Approximate values: calculated results with some random noise added.

Approximate r²SCAN+rVV10 with HSE06 band edges | PtSeS on BiOBr | electron barrier from the lower sheet into the upper | -0.09 eV
Question: For an IrO2(110) contact to single-layer h-BN, what is the unrelaxed work of separation in approximate r²SCAN+rVV10? Answer: 1.88 J/m².
The segregation energy (from the interior of Si0.25Ge0.75) obtained with approximate r²SCAN for Li as an interstitial at the interface of Ge on Si0.25Ge0.75(001) (1.59×10¹⁴ per cm²) (remark: the alloy is an ordered stand-in) is 0.07 eV.
Next is the S_Si-Zn_Si associate in Si, where approximate r²SCAN puts the lowest energy found relative to the nearest pair (charge 0, 3.85 Å apart) at 1.0 eV.
With approximate r²SCAN+rVV10, the work of separation for tetragonal IrO2(110) on top of tetragonal NbP(101) is 3.5 J/m².
Note that the approximate r²SCAN migration barrier (in all three dimensions) for Hf diffusing interstitially in SeZn (2+ charge state) is about 0.81 eV.
Going by approximate HSE06, the transition level below conduction band (+4/+3) for the Ba_Hf-N_O associate in monoclinic HfO2 (remark: Ba_Hf–N_O(+4) may not be converged; the host may rearrange around Ba_Hf–N_O(+3); the host may rearrange around Ba_Hf–N_O(+4)) should be 5.5 eV.
If approximate HSE06 is used for the Si_C-Si_C associate in 4H-CSi, the resulting transition level below conduction band (+2/+1) is about 2.63 eV.
Applied to an interstitial chlorine atom at the interface of In0.5Al0.5As grown on (001)-oriented InP (1.43×10¹⁴ atoms/cm²) (remark: a nearly equal site gives another shift), approximate r²SCAN gives the energy relative to the main interface site (as an interstitial, in the interior of In0.5Al0.5As) as about -0.10 eV.
Next is Br as an interstitial at the interface of Si on Si0.75Ge0.25(001) (1.66×10¹⁴ per cm²) (remark: the alloy is an ordered stand-in), where approximate r²SCAN puts the energy relative to the main interface site (as an interstitial, in the interior of Si) at 0.01 eV.
For migration of the Ta_Rh–Va_Rh pair in Rh, the activation energy of diffusion at the approximate r²SCAN level of theory is about 3.88 eV.
Property: shift of the band offsets (AlN less GaN); system: the AlN/GaN(0001) heterostructure with an interfacial N atom replaced by P (0.71×10¹⁴ atoms/cm²); approximate r²SCAN value: -0.03 eV.
With exchange and correlation described by approximate r²SCAN, the segregation energy at the deepest site for the Cu(As) alloy at 800 K is about -0.8 eV.
